Task: estimate the ML-r2SCAN meta-GGA result for non-crystalline As–Sb–Te (45 at.% As, 20 at.% Sb and 35 at.% Te) (remark: a learned potential made the glass).
Answer: static dielectric constant 31.8

Q: What does ML-r2SCAN meta-GGA give for non-crystalline TiTaOx (Ti:Ta = 63:37) (remark: a learned potential made the glass)?
A: The static dielectric constant is 25.6.

Q: What does ML-r2SCAN meta-GGA give for non-crystalline Si-B-Sr-O-N (cation ratio Si:B:Sr = 60:21:19, N/(N+O) = 0.6) (remark: a learned potential made the glass)?
A: The static dielectric constant is 8.3.

Task: estimate the ML-r2SCAN meta-GGA result for non-crystalline Ge–Si–Se–S (11 at.% Ge, 2 at.% Si, 31 at.% Se and 56 at.% S) (remark: a learned potential made the glass).
Answer: static dielectric constant 5.77

Task: estimate the ML-r2SCAN meta-GGA result for non-crystalline B–Te–Se (28 at.% B, 64 at.% Te and 8 at.% Se) (remark: a learned potential made the glass).
Answer: static dielectric constant 17.3

Task: estimate the ML-r2SCAN meta-GGA result for non-crystalline Si-Al-B-O-N (cation ratio Si:Al:B = 64:30:6, N/(N+O) = 0.64) (remark: a learned potential made the glass).
Answer: static dielectric constant 8.0

Q: What does ML-r2SCAN meta-GGA give for amorphous Sb25Ge24Se37La14 (remark: a learned potential made the glass)?
A: The static dielectric constant is 28.5.

Q: What does ML-r2SCAN meta-GGA give for non-crystalline InGeWOx (In:Ge:W = 68:16:16) (remark: a learned potential made the glass)?
A: The static dielectric constant is 15.0.